Estimates from a network trained on simulations (not calculations)

ML-DFT (r2SCAN) predicts that tetragonal Co3Ni2Ru (P4mm) has a maximum on-site magnetic moment of 2.16 μB.